formula	space group	method	modulus of elasticity in shear [GPa]
Co$_{2}$Zn$_{2}$Sc$_{7}$Mg$_{8}$	#87	ML-r2SCAN meta-GGA	29.3
CoLaAg$_{2}$O$_{4}$	#10	ML-r2SCAN meta-GGA	28.8
AlNiSc	#216	ML-r2SCAN meta-GGA	38.8
ordered Hf$_{0.5}$Ti$_{0.5}$Zn$_{2}$	#47	ML-r2SCAN meta-GGA	77
Pd$_{4}$Pr$_{3}$Ge$_{4}$	#71	ML-r2SCAN meta-GGA	42.3
Bi$_{3}$Hf$_{11}$Cs	#164	ML-r2SCAN+rVV10	24.2
W5CoB18	P3m1	ML-r2SCAN meta-GGA	224
BaCu$_{2}$O$_{5}$Bi	#19	ML-r2SCAN meta-GGA	32.7
RhIr$_{2}$HfGa	#62	ML-r2SCAN meta-GGA	97
ZnPt8	I4/mmm	ML-r2SCAN meta-GGA	77
ordered CeSn$_{0.25}$Ge$_{0.75}$Te	#111	ML-r2SCAN meta-GGA	33.4
Sr2MgAl2Zn4Pd5	I4/mmm	ML-r2SCAN meta-GGA	24.0
CuCaLi$_{3}$Te$_{3}$	#11	ML-r2SCAN+rVV10	20.8
Al$_{2}$Zn$_{6}$Cu	#12	ML-r2SCAN meta-GGA	30.7
SnGa$_{2}$Al$_{4}$Ca$_{2}$N$_{8}$	#62	ML-r2SCAN meta-GGA	96
RhCo$_{2}$V	#123	ML-r2SCAN meta-GGA	113
B$_{2}$TeF$_{6}$	#76	ML-r2SCAN+rVV10	5.1
Ti$_{14}$Si$_{4}$Ru$_{3}$W$_{9}$	#8	ML-r2SCAN meta-GGA	88
Cr$_{2}$Zn$_{3}$Nb$_{3}$Ti	#74	ML-r2SCAN meta-GGA	65
Sn$_{3}$Ag$_{8}$Na$_{4}$C	#186	ML-r2SCAN meta-GGA	20.4
ordered Cs$_{1.5}$Rb$_{1.5}$SnF$_{7}$	#14	ML-r2SCAN meta-GGA	10.1
PuYK$_{2}$Se$_{4}$	#10	ML-r2SCAN meta-GGA	24.2
CaAuGa	P-62m	ML-DFT (PBEsol)	29.2
Rh$_{3}$PdIr$_{2}$Sr$_{4}$	#11	ML-r2SCAN meta-GGA	30.2
Ca6Mg23Bi	Im-3m	ML-r2SCAN meta-GGA	18.7
NbSb$_{2}$	#12	ML-DFT (PBEsol)	74
Rh$_{3}$Sr$_{2}$	#64	ML-r2SCAN meta-GGA	31.4
Fr4Rb2Na3B3H18	I41md	ML-r2SCAN meta-GGA	8.7
Cs$_{2}$W(SO$_{4}$)$_{2}$·6H$_{2}$O	#14	ML-r2SCAN+U	7.8
NbLa$_{2}$O$_{5}$	#84	ML-r2SCAN meta-GGA	54
Re$_{2}$SiO$_{6}$	#162	ML-r2SCAN meta-GGA	207
Sb8S3	R-3m	ML-r2SCAN+D4	21.5